- BaPd(010)/PbSe(110): ML-r2SCAN+rVV10 (remark: this method failed a lab check) work of interfacial separation 0.98 J/m^2
- GaAs/ZnS0.25Se0.75 on Ge0.90625Sn0.09375(110): ML-HSE06 with spin–orbit coupling (remark: this method failed a lab check) Ev(GaAs) - Ev(ZnS0.25Se0.75) 1.02 eV
- Mg6ZnPtO8 [P-1, No. 2]: ML-r2SCAN+U electron effective mass 0.70 m0
- ZrSc2Ga9Ir6 [Cmcm]: ML-DFT (r2SCAN) plasma frequency 3.29 eV